We used a machine-learned model to estimate what the named method would give for every value below; these are not calculations or measurements. Some random noise has been added.

For the H_i-W_Ga complex in zinc-blende GaP (F-43m), the complex binding energy for neutral defects (positive if bound) at the estimated HSE level of theory is 1.3 eV.
Going by estimated r²SCAN, the dopant segregation energy (best interface site relative to the semiconductor interior, negative if the interface is preferred) for Bi on a host lattice site sitting between the a-Ta0.7Ga0.3O2.2 film and the Si(100) surface (remark: an idealized interface; a learned potential made the glass) should be -0.9 eV.
For the Sn_Ge–S_O pair in rutile germania, estimated HSE gives the pairing energy (neutral defects, > 0 is attractive) as -0.1 eV.
Entry for rock salt-type TaC(110) covered first with 10.7 atoms of F per square nanometre and then with Cr(110) (remark: not checked against measurements): estimated r²SCAN relaxed work of separation (impurity left on the energetically preferred surface) = 1.3 J m⁻².
Estimated r²SCAN+rVV10 puts the work of separation (relaxed separated slabs minus the joined interface, per unit area, with the impurity on its preferred side) for Ir(001) deposited over S at an areal density of 11.6 nm^-2 on pseudobrookite-type Ta3N5(011) (remark: this method failed its lab check) at 0.72 J m⁻².
Density functional theory with estimated r²SCAN puts the interface segregation energy (referenced to the dopant inside the semiconductor, negative if the best interface site attracts it) for substitutional C at the interface that Ge(110) forms with Hf5Si3 (remark: an idealized interface) at -1.93 eV.
In the case of the defect in Si made by adding Sc at an interstitial site to a monovacancy with one Sn substituted in its first shell, the incremental binding energy (separate cluster and interstitial minus the combined complex, all neutral) from estimated HSE is 2.9 eV.
Based on estimated HSE, the binding energy (> 0 is attractive) for neutral defects for interstitial Mn next to interstitial Mn in diamond cubic Si (Fd-3m) is estimated at 1.5 eV.
For Rh(001) on rhombohedral perovskite-type LaAlO3(10-10) with Si impurities at 3.6e14 cm⁻² between them (remark: this method failed a lab check: a work of adhesion's change between two substrates), the estimated r²SCAN+rVV10 interfacial work of separation (both surfaces relaxed, impurity retained by the one that binds it more strongly) is 1.9 J m⁻².
Method: estimated r²SCAN+rVV10; property: work of separation after relaxation; structure: Pd(111)/sinoite-type Si2N2O(110) with a sheet density of 7.9e14 B atoms per cm² between film and substrate (remark: this method failed its lab check); value: 2.1 J m⁻².
Evaluating the segregation energy (minimum dopant energy over interface sites minus its energy within the semiconductor) for the Cl_i defect at the Si(100) face beneath a layer of a-Lu0.8Ti0.2O1.6 (remark: an idealized interface; a learned potential made the glass) with estimated r²SCAN gives -4.0 eV.
For a vacancy of Hf next to interstitial Li in HfZrO4 (Pc, an ordered alloy), we find the estimated HSE binding energy (positive if they attract) (between neutral defects) to be 6.1 eV.
With estimated HSE, the Eb (positive = bound) for neutral defects for an interstitial Pd atom adjacent to an interstitial Cr atom (Pd(i)–Cr(i)) in cubic gallium arsenide is about 0.8 eV.
Going by estimated r²SCAN, the segregation energy (energy change on moving the dopant from inside the semiconductor to its most stable interface site) for a single Zn interstitial in the interfacial region of Zr2Cu/Si(111) (remark: an idealized interface) should be about -2.30 eV.
For the work of adhesion (energy per area to part the interface into relaxed surfaces, leaving the impurity where the energy is lower) for Ir(111)/HfO2(111) (baddeleyite type) with 1.1e15 Zr atoms per square centimetre between film and substrate (remark: not checked against measurements), the estimated r²SCAN value is 1.75 J m⁻².
